ML-r2SCAN predicts that AgTlF4 (space group #65) has a c-axis hole mass m_h,c of 3.3 m0.

ML-HSE06 gives K2SbAsSe2S2 (space group P2/m) an estimated smallest direct gap of 1.84 eV.

ML-r2SCAN predicts that Mg7BeCr2Pd14 (space group #12) has a net magnetic moment μ of 0.000 μ_B/atom.

ML-r2SCAN predicts that Sr4CuIn2 (space group #1) has a density of 4.21 g/cm3.